tetragonal Nd2PtO4(103) surface in I4/mmm, no. 139 by ML-r²SCAN -> E_vac − EF 5.03 eV
orthorhombic YAuO3 in Pbcm, no. 57 by ML-r²SCAN -> static εr 13.0
cubic Lu3Sc5O12 in Ia-3d, no. 230, V_{Lu} migration, ion charge: 3, path: the easiest by ML-HSE06 on a learned potential's paths -> migration barrier 2.39 eV
triclinic C16H12FNO3 in P-1, no. 2 by ML-r²SCAN+rVV10 (remark: without LO-TO splitting) -> highest optical phonon frequency at Γ 3169 cm-1